Surrogate-model predictions

[ML-estimated r2SCAN+rVV10] film of cubic Cr(111) on cubic DyH2(110): work of separation per unit area = 2.19 J/m²